Estimated by a model fitted to DFT

estimated r2SCAN+rVV10 gives Sn(110) covered by FeRh(100) a work of separation of 2.81 J m⁻².
estimated r2SCAN+rVV10 predicts that GaAs(100) covered by LuMg(100) (remark: this method failed a lab check: work of separation) has a work of separation of 3.38 J m⁻².
estimated r2SCAN+rVV10 gives NdSb(100) covered by ScAl₃(100) a work of separation of 1.31 J m⁻².
estimated r2SCAN+rVV10 gives PtO₂(100) covered by t-ZrO₂(100) a work of separation of 1.86 J m⁻².
estimated r2SCAN+rVV10 gives P63/mmc Mg(0001) on P6/mmm SrAg5(0001) a work of separation of 1.75 J m⁻².
estimated r2SCAN+rVV10 gives P63/mmc Ti2GaN(0001) on P-3m1 NiTe2(0001) a work of separation of 3.02 J m⁻².
estimated r2SCAN+rVV10 gives P21/c Pt5Se4(001) on F-43m TmNiSb(100) (remark: this method failed a lab check: work of separation) a work of separation of 1.92 J m⁻².
estimated r2SCAN+rVV10 predicts that I-4 Zr3Te(110) on Pm-3m KMgF3(100) (remark: this method failed a lab check: work of separation) has a work of separation of 0.94 J m⁻².